| crystal | symmetry | case | functional | ω at 90% κ_ph accumulation [cm⁻¹] |
|---|---|---|---|---|
| NaNd2OsO6 | P2_1/c, #14 | at 300 K | ML-r2SCAN | 122 |